Values estimated by a neural network for materials that may not exist (not simulated directly):

At the ML-DFT (r2SCAN) level, HfMg2N7PW2 (P-1) (remark: without LO-TO splitting) shows a top zone-centre optical mode of 976 cm^-1.
At the ML-hybrid DFT (HSE06) level, the neutral O vacancy in Ga4TcO8 (gallium technetium oxide) (C2/m) (O-rich growth conditions) shows a defect formation enthalpy ΔH_f of 4.15 eV.
At the ML-DFT (r2SCAN) level, AsNaPtSSe (P21) shows a static dielectric constant of 13.1.
At the ML-r²SCAN with HSE06 band edges level, ZrBi on top of β-Ga2O3(001) (remark: this method failed a lab check) shows a Φ_Bn of -0.19 eV.